These calculated values have been blurred a little, so none is exact

Formula, Symmetry, System, Theory, Remark, Result
wurtzite GaN, P63mc, F at a N site paired with Ge replacing a Ga atom, approximate HSE06, -, transition level below conduction band (+3/+1) 1.67 eV
B1 MgO, -, 1NN complex of substitutional Na on the Mg site with F occupying one O site, approximate HSE06, -, equilibrium binding energy at the valence band's top 0.64 eV
"crystalline InGaZnO4, with Ga and Zn ordered in rows", -, substitutional N on the O site and the V_Ga defect side by side, approximate HSE06, the host may rearrange around N_O–v_Ga(0), ε(0/-3) above the valence band maximum 2.59 eV
"Hf0.5Zr0.5O2 in hafnia's polar orthorhombic form, with Hf and Zr in alternate (001) planes", -, 1NN complex of Y at a site normally held by Hf with the N_O substitutional defect, approximate HSE06, -, binding energy (positive if they attract) (N_O(+4) + Y_Hf(-1) → N_O–Y_Hf(+3)) 1.01 eV
polar orthorhombic HfO2, -, complex of the O vacancy and a vacant O site, approximate HSE06, -, +4/+2 level relative to the VBM 3.67 eV
wurtzite ZnO, -, Si on Zn's site next to interstitial H, approximate HSE06, -, CBM-referenced depth of ε(+3/+1) 0.27 eV
"hafnon, HfSiO4", -, interstitial H atom paired with the Ti_Hf substitutional defect at nearest-neighbour distance, approximate HSE06, -, binding energy (positive if they attract) (Ti_Hf(0) + H_i(+1) → Ti_Hf–H_i(+1)) 0.36 eV
antiferrodistortive SrTiO3, -, Mg on the Ti sublattice adjacent to Mg at a site normally held by Ti, approximate HSE06, "sensitive to the host's soft mode; the perfect host can distort, which the reference lacks; the host may rearrange around Mg_Ti–Mg_Ti(-2)", E_C − ε(-2/-4) 1.75 eV
wurtzite AlN, -, Ti_Al-Zn_Al complex, approximate HSE06, at or just beyond a band edge in HSE06, CBM-referenced depth of ε(-1/-2) -0.02 eV
bixbyite In2O3, -, Zn substituting for In and the Zn-on-In substitution side by side, approximate HSE06, -, energy gain upon Zn_In(0) + Zn_In(0) → Zn_In–Zn_In(0) 1.53 eV
alpha-quartz SiO2, P3221, interstitial H atom with Sn occupying one Si site as its nearest neighbour, approximate HSE06, -, defect-pair binding energy for Sn_Si(0) + H_i(-1) → Sn_Si–H_i(-1) 2.01 eV
Cu2O, Pn-3m, nearest-neighbor pair of zinc at a copper site and substitutional chlorine on the oxygen sublattice, approximate HSE06, -, fixed-charge binding energy for Cl_O(+1) + Zn_Cu(0) → Cl_O–Zn_Cu(+1) 0.68 eV
bulk 2H-WSe2, -, Mo_W-V_W pair, approximate HSE06, at or just beyond a band edge in HSE06, thermodynamic charge transition level (+1/0) from the valence band 0.18 eV
monoclinic ZrO2, -, Ca-on-Zr substitution with the H interstitial as its nearest neighbour, approximate HSE06, -, binding energy of the complex formed via Ca_Zr(-2) + H_i(+1) → Ca_Zr–H_i(-1) 1.22 eV
zinc-blende ZnTe, -, +1 state of P on interstitial sites, approximate r2SCAN, -, long-range migration barrier (in all three dimensions) 0.91 eV
SnO, -, "Au_i in charge state +1, tetragonal", approximate r2SCAN, -, migration energy (within the (0 0 1) plane) 0.01 eV
β-Ga2O3, C2/m, nearest-neighbor pair of zirconium replacing a gallium atom and lithium on the gallium site, approximate HSE06, -, neutral-state association energy 3.33 eV
rutile SnO2, P42/mnm, Ga_Sn-N_O pair, approximate HSE06, Ga_Sn–N_O(+4) may not be converged; Ga_Sn–N_O(+3) has rearranged away from the named sites, ε(+4/+3) above the valence band maximum 0.93 eV
zinc-blende ZnS, -, Cd on the Zn site paired with a Zn vacancy in charge state -2, approximate r2SCAN, -, energy barrier for diffusion (excluding formation) (in all three dimensions) 1.42 eV
Si3N4, P63/m, "S migration by the vacancy mechanism, β-phase, on N's site, paired with a vacancy of N, charge +2", approximate HSE06, -, migration enthalpy (in all three dimensions) 5.46 eV
BN, F-43m, O_N-H_i complex, approximate HSE06, -, binding energy of the +2 complex -0.94 eV
bixbyite Y2O3, -, single Si atom replacing Y adjacent to the Y monovacancy, approximate HSE06, -, binding energy of the complex formed via Si_Y(+1) + v_Y(-3) → Si_Y–v_Y(-2) 1.38 eV
zinc-blende GaAs, -, Cu on Ga's site next to interstitial Li, approximate HSE06, -, "binding energy, neutral complex from neutral partners 1.93 eV"
WC-type TaN, -, P_N with a neighbouring V_N, approximate r2SCAN, -, hopping barrier for long-range diffusion (within the (0 0 1) plane) 5.28 eV